# Predictions of a model fitted to DFT for real and hypothetical materials (not calculations)

ML-r2SCAN meta-GGA gives VRuB (Pnma) a plasma frequency of 2.4 eV.